Formula & Symmetry & System & Theory & Remark & Result \\
\hline
Fe(110)/BAs(110) (zinc blende type) & - & - & ML-r2SCAN+rVV10 with HSE06 band edges & - & electron barrier 1.32 eV \\
Sn$_{2}$In$_{2}$O$_{7}$ & #227 & - & ML-r2SCAN & - & shear modulus 81 GPa \\
Y$_{0.5}$Bi$_{0.5}$ScO$_{3}$/BaHf$_{0.25}$Ti$_{0.75}$O$_{3}$ heterostructure, coherently strained to (001)-oriented La$_{0.5}$Bi$_{0.5}$ScO$_{3}$ & - & - & an ML model of a dielectric-dependent hybrid+SOC & this method failed a lab check & electron barrier from the first layer into the second -1.60 eV \\
amorphous Sb45Se21Te34 & - & - & ML-r2SCAN+rVV10 & a learned potential made the glass & Young's modulus 21.0 GPa \\
ZnCdS$_{2}$ (0 0 1) & #115 & from the bulk band edges & ML-r2SCAN+rVV10 & - & ionization energy 5.82 eV \\
TlSn$_{2}$P$_{3}$O$_{12}$ (10$\bar{1}$1) & #167 & from the bulk band edges & ML-r2SCAN & - & ionization energy 7.64 eV \\
FeNaAsO$_{4}$ & #62 & - & ML-r2SCAN+U & - & hole mass 20.2 m_e \\
Ta$_{3}$Pt$_{4}$Y$_{2}$ (1 1 2) & #119 & - & ML-r2SCAN & - & work function 3.78 eV \\
two-layer ZrNI & - & - & ML-r2SCAN+rVV10 & this method failed a lab check & work of separation 0.261 J/m² \\
chalcopyrite copper aluminum ditelluride & - & - & ML-r2SCAN and r2SCAN+rVV10 & - & electronic permittivity 8.5 \\
InPrSe$_{3}$ & #62 & - & ML-HSE06 & 4f levels left out & estimated band gap 1.13 eV \\
Ga$_{2}$IrRhCa & #119 & - & ML-r2SCAN & - & formation energy -0.72 eV/atom \\
Mn2Pt8Cu & C2/m & - & ML-r2SCAN & - & estimated band gap 0.00 eV \\
PtScAs & #66 & - & ML-r2SCAN & without LO-TO splitting & highest zone-center phonon frequency 263 cm-1 \\
cubic ScSb(100) covered by TiSi$_{2}$(001) (Cmcm) & - & - & ML-r2SCAN+rVV10 & this method failed a lab check & work of separation 1.28 J/m² \\
Cd$_{14}$SiTe$_{16}$ & #121 & antisite Te on the Cd sublattice & ML-HSE06 & further charges may be stable & transition level above valence band (+1/0) 0.38 eV \\